Mg on Sc's site in ScAl3N4 (space group Cm) was studied in ML-HSE (remark: further charges may be stable), where its (0/1-) level relative to the valence band maximum equals 0.87 eV.
Within ML-DD-RSH-CAM, Li on the Mg site in orthorhombic Mg2SiO4 (space group Imma) (remark: further charges may be stable) is found to have a (0/1-) level relative to the valence band maximum of 2.61 eV.
Within ML-r²SCAN with HSE06 band edges, Co on the Zn site in monoclinic Zn3O(SO4)2 (space group P2_1/m) (remark: further charges may be stable) is found to have a (0/1-) level relative to the valence band maximum of 5.13 eV.
Au on the Zn site in cubic Zn4P6ON12 (space group I-43m) was studied in ML-r²SCAN with HSE06 band edges (remark: further charges may be stable), where its (0/1-) level relative to the valence band maximum equals 1.93 eV.
Within ML-HSE, C on O's site in Al11O15N (space group P1) (remark: further charges may be stable) is found to have a (0/1-) level relative to the valence band maximum of 2.35 eV.
Within ML-r²SCAN with HSE06 band edges, C on the O site in tetragonal SrMoO4 (space group I4_1/a) (remark: further charges may be stable) is found to have a (0/1-) level relative to the valence band maximum of 3.83 eV.
The P vacancy in hexagonal CaGa2P2 (space group P6_3/mmc) was studied in ML-HSE (remark: further charges may be stable), where its (0/1-) level relative to the valence band maximum equals 0.21 eV.
Within ML-HSE, the B vacancy in triclinic Ag(BF4)F2 (space group P-1) (remark: further charges may be stable) is found to have a (0/1-) level relative to the valence band maximum of 1.90 eV.